Rough figures, taken from calculations and perturbed at random.

The approximate r2SCAN+rVV10 with HSE06 band edges functional places the Ec(HgI₂) - Ec(MoSSe) for a bilayer with HgI₂ on top of MoSSe at -0.27 eV.
Approximate r2SCAN+rVV10 with HSE06 band edges predicts the Ec(WSeTe) - Ec(PtSTe) for a bilayer with WSeTe on top of PtSTe to be 0.42 eV.
For the Ec(GeS) - Ec(HfS₂) for a bilayer with GeS on top of HfS₂, the approximate r2SCAN+rVV10 with HSE06 band edges value is about 1.7 eV.
Using approximate r2SCAN+rVV10 with HSE06 band edges, we find that the Ec(ZrNBr) - Ec(PtSSe) for a bilayer with ZrNBr on top of PtSSe is -0.76 eV.
Based on approximate r2SCAN+rVV10 with HSE06 band edges, the Ec(WSeS) - Ec(HfSSe) for a bilayer with WSeS on top of HfSSe is estimated at about 1.26 eV.
Checked the approximate r2SCAN+rVV10 with HSE06 band edges Ec(phosphorene) - Ec(SiH) for a bilayer with phosphorene on top of SiH and got -0.99 eV.
Estimated Ec(CF) - Ec(In₂Se₃-tet) for a bilayer with CF on top of In2Se3-tet (approximate r2SCAN+rVV10 with HSE06 band edges): 0.2 eV.
Evaluating the Ec(In₂Se₃-tet) - Ec(Bi₂Te₃) for a bilayer with In2Se3-tet on top of Bi₂Te₃ with approximate r2SCAN+rVV10 with HSE06 band edges gives 0.77 eV.
The short answer is that the approximate r2SCAN+rVV10 with HSE06 band edges Ec(Mo₀.₇₅W₀.₂₅Te₂) - Ec(MoSTe) for a bilayer with Mo₀.₇₅W₀.₂₅Te₂ on top of MoSTe is -0.8 eV.
In approximate r2SCAN+rVV10 with HSE06 band edges, the Ec(CdCl₂) - Ec(SrFI) associated with a bilayer with CdCl₂ on top of SrFI is about -2.01 eV.
Within approximate r2SCAN+rVV10 with HSE06 band edges, the Ec(YOI) - Ec(WS₂) for YOI on WS2 comes to 1.38 eV.
Approximate r2SCAN+rVV10 with HSE06 band edges predicts the Ec(MoSi₂N₄) - Ec(Bi₂Te₂Se) for a bilayer with MoSi₂N₄ on top of Bi₂Te₂Se to be about 1.23 eV.
